cobalt dioxide (CoO2) in P-3m1, trigonal, at T = 300 K; ML-r2SCAN+U+rVV10; lattice thermal conductivity including grain-boundary scattering (100 nm grains): 62 W/mK